Co1 Ge1 Rh4 Zn2 (P4/mmm, no. 123) by ML-DFT-r2SCAN => ρ0 × λ 20.3 ×10⁻¹⁶ Ω m²
In2 Ir1 Ru2 Tl4 (P2₁/c, no. 14) by ML-DFT-r2SCAN => atomic volume 23.1 Å^3/atom